Rough figures, taken from calculations and perturbed at random.

The approximate r²SCAN minimum segregation energy for Sb in W at 400 K is -2.4 eV.
The value we adopt for the approximate r²SCAN minimum segregation energy of Sr solute in hcp Co at 800 K is -1.75 eV.
Density functional theory with approximate r²SCAN puts the minimum segregation energy for Pd solute in W at 400 K at about -2.03 eV.
The approximate r²SCAN functional places the minimum segregation energy for Mg solute in Rh at 600 K at -0.4 eV.
Approximate r²SCAN predicts the minimum segregation energy for Ru solute in Ni at 750 K to be -0.2 eV.
For Ta in Pd at 600 K, approximate r²SCAN gives the minimum segregation energy as -0.23 eV.
Here the minimum segregation energy for Ga solute in Au at 650 K is given by approximate r²SCAN as about -0.23 eV.
For La in Ag at 500 K, we find the approximate r²SCAN minimum segregation energy to be about -1.5 eV.
Applied to K solute in Ru at 400 K, approximate r²SCAN gives the minimum segregation energy as -2.53 eV.
According to approximate r²SCAN, the minimum segregation energy for Sc solute in Ir at 750 K equals -0.8 eV.
In the case of Na solute in Ag at 500 K, the minimum segregation energy from approximate r²SCAN is about -0.38 eV.
Using approximate r²SCAN, we find that the minimum segregation energy for In in Ag at 750 K is about 0.0 eV.
